Surrogate-model predictions

compound  symmetry  case  method  remark  result
α-Al2O3  -  first-neighbour pair formed by one Ge atom in place of a host Al atom and substitutional Ta on the Al site  estimated HSE06  -  binding energy (Fermi level at mid-gap) -0.82 eV
rhombohedral LaAlO3  R-3c  N_O-Ni_i pair  ML-estimated HSE06  -  binding energy for all-neutral constituents 2.25 eV
sphalerite-type CdTe  -  complex of In substituting for Cd and interstitial Fe  ML-predicted HSE06  shallow levels aren't counted  E(+3/+2) − E_VBM 0.05 eV
zinc-blende InP  -  substitutional Mg on the In sublattice paired with an extra, interstitial P atom  estimated HSE06  -  binding energy (positive if they attract) (Mg_In(-1) + P_i(+3) → Mg_In–P_i(+2)) 1.59 eV